ML estimates (not simulated directly).

ML-r2SCAN+rVV10 run on Sr2SiS4 in P21/m finished: highest lattice vibrational frequency = 580 cm-1
ML-r2SCAN+rVV10 with HSE06 band edges run on hexagonal AuSn(0001) contact on antifluorite Be2C(111) (remark: this method failed a lab check) finished: p-type Schottky barrier height = 0.60 eV
ML-r2SCAN shifted to the HSE06 gap run on samarium manganese platinum oxide (Sm6Mn2PtO12) in P-4 finished: birefringence Δn at 589 nm = 0.119
ML-r2SCAN run on strontium aluminum rhenium oxide (Sr2AlReO6) in P21/c finished: density = 6.90 g/cm3
ML-r2SCAN+rVV10 with HSE06 band edges run on orthorhombic Pb2OClF(010)/cubic BaSnO3(100) heterostructure finished: band offset CBM(Pb2OClF) − CBM(BaSnO3) = 0.40 eV
ML-r2SCAN run on La-Co-Pd-In compound La2CoPd3In4 in P-4m2 finished: v_m = 1.53 km/s
ML-r2SCAN+U shifted to the HSE06 gap run on Rb2UBr2Cl4 in C2/m finished: ideal solar cell efficiency for a 0.5 μm thick absorber with direct absorption only = 0.4 %
ML-r2SCAN run on SrFe5SiMo5 in I212121 finished: density = 7.94 g/cm3